Machine-learning estimates, not calculations

monoclinic zirconia in P21/c, hydrogen interstitial complexed with a chromium interstitial / ML-predicted DFT-HSE06 / E_bind for Cr_{i}^{×} + H_{i}′ ⇌ (Cr_{i}-H_{i})′ (isolated defects minus complex): 0.52 eV
diamond cubic silicon in Fd-3m, substitutional tellurium complexed with substitutional chlorine / ML-predicted DFT-HSE06 / E_bind for Fermi energy at the valence band edge (isolated defects minus complex): 0.14 eV
fluorite-type cobalt disilicide, migration of the Sr_{Si}–V_{Si} pair / surrogate DFT-r2SCAN / migration barrier: 2.44 eV
GaSb in F-43m, Ge migration by the interstitial mechanism, zinc-blende, charge 0 / ML-estimated DFT-r2SCAN / migration barrier: 0.68 eV
monoclinic HfO2 in P21/c, Re on Hf's site next to Se on O's site / ML-DFT-HSE06 / E_bind for Fermi energy at mid-gap (isolated defects minus complex): 0.65 eV
BN in P63/mmc, Br migration by the interstitial mechanism, hexagonal, charge +3 / ML-DFT-HSE06 / migration barrier: 0.78 eV
alpha-quartz silica, hydrogen interstitial complexed with lithium on the silicon site / ML-estimated DFT-HSE06 (remark: shallow levels aren't counted) / (−2/−1) thermodynamic transition level above the valence band edge: 3.72 eV
beta-gallium oxide, native oxygen interstitial complexed with copper on the gallium site / estimated DFT-HSE06 (remark: shallow levels aren't counted) / (0/+1) thermodynamic transition level above the valence band edge: 1.24 eV